ML-r²SCAN+rVV10 predicts that Hf1 In1 P1 Se6 (P1, no. 1) has an effective mass of electrons of 0.70 m0.

ML-r²SCAN+rVV10 predicts that Ba3 S6 Sc1 Tl1 (R-3c, no. 167) has an effective mass of electrons of 0.71 m0.

ML-r²SCAN predicts that F3 In1 Na4 O2 (R-3m, no. 166) has an effective mass of electrons of 0.48 m0.

ML-r²SCAN+rVV10 gives Ce1 Cs3 Pu2 S6 (C2/m, no. 12) an effective mass of electrons of 14.4 m0.

ML-r²SCAN+rVV10 gives Cs3Gd2Hg3I6Br9 (P41) an effective mass of electrons of 0.56 m0.

ML-r²SCAN+rVV10 gives C9H6F3NOS (P3m1) an effective mass of electrons of 4.8 m0.

ML-r²SCAN+rVV10 predicts that Al3 Cd1 Sb5 (P-4, no. 81) has an effective mass of electrons of 0.32 m0.

ML-r²SCAN+rVV10 predicts that K2SiAs2 (Ibam) has an effective mass of electrons of 0.95 m0.

ML-r²SCAN+U gives Sc3MnAlW3O15 (P21/c) an effective mass of electrons of 5.4 m0.

ML-r²SCAN+rVV10 gives K2 Mg3 S4 (P2/c, no. 13) an effective mass of electrons of 0.32 m0.

ML-r²SCAN gives Rb3LiF4 (Cmmm) an effective mass of electrons of 0.54 m0.

ML-r²SCAN predicts that Ca1 Cu2 F2 O4 Sr2 (I4/mmm, no. 139) has an effective mass of electrons of 0.98 m0.